Crystal  Symmetry  Functional  Plasma frequency [eV]
WPt3Rh  P-3m1  ML-r²SCAN  5.33
NbW2Pt8  C2/m  ML-r²SCAN  3.04